1. Mn<sub>2</sub>MgSnS<sub>4</sub> (I-4), interchange of one Mn atom and one Mg atom, charge: 0: ML-r2SCAN formation energy of a pair of neighbouring anti-site defects -0.04 eV